# Neural-network predictions for known or invented materials

crystal & symmetry & system & theory & remark & result \\
\hline
Ti$_2$GaH & P6$_3$/mmc & - & ML-r2SCAN & - & average linear thermal expansivity at T = 300 K 9.4 ppm/°C \\
Ba$_4$Ra$_2$Ta$_6$Ni$_3$O$_{24}$ & C2/c & - & ML-r2SCAN+U and HSE06 & - & ε$_∞$ 4.28 \\
RhSi(110) on top of LiB$_3$O$_5$(100) & - & - & ML-r2SCAN+rVV10 with HSE06 band edges & this method failed a lab check & Schottky barrier to the conduction band 3.28 eV \\
K$_8$Pb$_3$HgCl$_{16}$ & C2/m & - & ML-HSE06 & - & predicted electronic band gap 3.77 eV \\
Si3RuS8 & I-42d & - & ML-r2SCAN & - & m$_e$* 3.9 m0 \\
Ag2GeSe2S & Cmc21 & interstitial As & an ML model of the study of a defect (r2SCAN+rVV10, against HSE06's band edges) & further charges may be stable & energy of formation of the defect with the Fermi energy at the gap centre, in the growth limit that favours it 1.34 eV \\
fcc Cu & - & dilute-limit Si incorporation & ML-r2SCAN & - & impurity solution energy relative to its pure element -0.22 eV \\
Cs$_2$In$_2$Bi$_2$O & C2/m & - & ML-G0W0 with spin-orbit coupling & - & predicted electronic band gap 0.86 eV \\
TaReAl (210) surface & Pnma & - & ML-r2SCAN & - & E$_{ads}$(F) from r2SCAN -1.78 eV \\
SiPBBiO$_x$ glass (Si:P:B:Bi = 77:9:7:7) & - & - & ML-r2SCAN+rVV10 & a learned potential made the glass & E 56 GPa \\
ScPt$_8$P$_2$ & C2/m & migration of the platinum interstitial, path: the easiest & ML-r2SCAN on a learned potential's paths & - & activation energy for migration 0.81 eV \\
KCeCuTe3 & Cmcm & interstitial Cu & ML-HSE06 & further charges may be stable & charge-state transition level (+1/0) referenced to the VBM 0.99 eV \\